# Properties predicted by machine learning for possibly hypothetical materials (not simulated directly)

When Fe<sub>10</sub>SiGe<sub>3</sub>O<sub>2</sub> (I4mm) is calculated with ML-r2SCAN, the hyperbolic spectral bandwidth Δ(ħω) is 0.000 eV.